{"formula": "Cd2Nb2O7", "sg": "I-42d", "xc": "ML-HSEsol", "density [g/cm³]": 6.31}
{"formula": "Ba3Zr2S7", "sg": "Cmmm", "xc": "ML-r2SCAN+rVV10 and r2SCAN", "elastic constant (C13) [GPa]": 40}
{"formula": "BiCrO3", "sg": "Pm-3m", "xc": "ML-r2SCAN+U and HSE06", "strongest infrared line's intensity [km/mol]": 2897}
{"formula": "B", "sg": "#166", "case": "H interstitial defect (H_i), in the growth limit that most favours this defect", "xc": "ML-r2SCAN with HSE06 band edges", "remark": "further charges may be stable", "formation energy with Fermi level at valence band top (charge -1) [eV]": 4.44}